| compound | symmetry | functional | R_min at the reflectivity dip [%] |
|---|---|---|---|
| Y5Ga6Cu3Ni2As4 | Pmma | ML-r²SCAN | 45.1 |